{"formula": "In3Bi2", "sg": "Immm", "case": "(0 1 0) surface plane", "xc": "ML-r2SCAN+rVV10", "surface energy [J/m²]": 0.4}
{"formula": "CaMgGe", "sg": "Pnma", "case": "neutral Va_Ge center, Ge-rich", "xc": "ML-r2SCAN", "defect formation energy [eV]": 3.1}
{"formula": "cubic ScS(100)/cubic Li2Te(111) Schottky contact", "xc": "ML-r2SCAN+rVV10 with HSE06 band edges", "remark": "this method failed a lab check", "electron barrier [eV]": 0.8}
{"formula": "In2AsP(110)/Pd5B2 interface", "xc": "ML-r2SCAN", "interface energy [J/m²]": 0.4}
{"formula": "tetragonal Ti5Te4(100)/B2 TbMg(100) interface", "xc": "ML-r2SCAN+rVV10", "remark": "this method failed a lab check", "work of separation [J/m²]": 1.3}
{"formula": "LaGaO3/PbTi0.5Zr0.5O3 heterostructure grown on PrScO3(001)", "xc": "an ML model of a dielectric-dependent hybrid + SOC", "remark": "this method failed a lab check", "hole barrier from the first layer into the second [eV]": -0.9}
{"formula": "cubic TiW(111) [bcc (111)]/hexagonal Zr5Si3(10-10) interface", "xc": "ML-r2SCAN+rVV10", "remark": "this method failed a lab check", "work of separation [J/m²]": 4.6}
{"formula": "Nd2TeSe2", "sg": "R-3m", "case": "Te on Se's site, in the growth that favours it most", "xc": "ML-r2SCAN+rVV10 with HSE06 band edges", "remark": "further charges may be stable", "formation energy with Fermi level in mid gap [eV]": 0.1}
{"formula": "Hf", "sg": "P63/mmc", "case": "dilute Ru solute", "xc": "ML-r2SCAN", "heat of solution from its element [eV]": 0.5}
{"formula": "Ga0.9375In0.0625P/Ga0.25Al0.75P heterostructure grown on GaAs(001)", "xc": "ML-HSE06 + SOC", "remark": "this method failed a lab check", "hole barrier from the first layer into the second [eV]": 0.4}
{"formula": "copper gallium oxide (CuGaO2)", "sg": "R-3m", "case": "Cr_Cu center", "xc": "ML-r2SCAN with HSE06 band edges", "remark": "further charges may be stable", "transition level above valence band (0/-1) [eV]": 2.6}
{"formula": "I41md TaP(001) on R-3m RbLaSe2(10-14), fit 2", "xc": "ML-r2SCAN+rVV10", "remark": "this method failed a lab check", "work of separation [J/m²]": 1.4}
{"formula": "NaAlP2S6", "sg": "P-42m", "xc": "ML-r2SCAN+rVV10", "mean electron mass [electron masses]": 0.8}
{"formula": "a-Nb0.72Si0.23B0.05O2.335", "xc": "ML-r2SCAN", "remark": "a learned potential made the glass", "static dielectric constant": 15}
{"formula": "TiPd2Sn", "sg": "Fm-3m", "case": "Pd–Ti antisite pair, charge: 0", "xc": "ML-r2SCAN", "energy to exchange two nearby atoms [eV]": 0.8}
{"formula": "Pd2GeO6", "sg": "P21", "case": "at 300 K", "xc": "ML-r2SCAN", "isotopically pure lattice thermal conductivity [W/(m K)]": 29}